Estimates, from a fitted model

Table. ML-estimated electron affinity E_A [eV].
BeAg2SnSe4 is 4.40
NaAsSO is 2.78